Rough figures, taken from calculations and perturbed at random.

The approximate r2SCAN+rVV10 unrelaxed work of separation for a Cu(100) contact to monolayer GeS is 1.09 J/m².
According to approximate r2SCAN, the unrelaxed work of separation for crystalline Mo3ZrN4 on amorphous HfO2 with 4.5 O/nm² between them (remark: a learned potential made the glass) equals about 4.44 J/m².
In approximate r2SCAN, the unrelaxed work of separation associated with the a-HfO₂–Pt₃Rh interface (remark: a learned potential made the glass) is 1.37 J/m².
This section concerns the a-Al₂O₃–crystalline HfTi interface, with 4.5 interfacial O atoms per nm² (remark: a learned potential made the glass), whose unrelaxed work of separation in approximate r2SCAN is 2.9 J/m².
For the unrelaxed work of separation of the a-ZrO₂–crystalline HfV interface, with 4.5 interfacial O atoms per nm² (remark: a learned potential made the glass), approximate r2SCAN yields about 3.71 J/m².
For the unrelaxed work of separation for crystalline PtW on amorphous HfO2 with 7 O/nm² between them (remark: a learned potential made the glass), the approximate r2SCAN value is about 2.30 J/m².
Within the approximate r2SCAN approximation, the unrelaxed work of separation for the a-ZrO₂–crystalline WC interface, with 4.5 interfacial O atoms per nm² (remark: a learned potential made the glass) takes the value 2.7 J/m².
For reference, the approximate r2SCAN unrelaxed work of separation for the a-HfO₂–Nb₃Zr interface (remark: a learned potential made the glass) is about 2.8 J/m².
Approximate r2SCAN+rVV10 puts the unrelaxed work of separation for monolayer arsenene on TiN(100) at 1.3 J/m².
The unrelaxed work of separation obtained with approximate r2SCAN+rVV10 for an Ag(111) contact to monolayer PdSe₂ is about 0.95 J/m².
Evaluating the unrelaxed work of separation for monolayer GeS on PdBi2 with approximate r2SCAN+rVV10 gives 0.7 J/m².
Note that the approximate r2SCAN unrelaxed work of separation for the a-HfSiO₄–crystalline V₃Zr interface, with 2 interfacial O atoms per nm² (remark: a learned potential made the glass) is 3.10 J/m².
We consider the a-ZrO₂–Au₃Ga interface (remark: a learned potential made the glass), for which the approximate r2SCAN unrelaxed work of separation is 0.82 J/m².
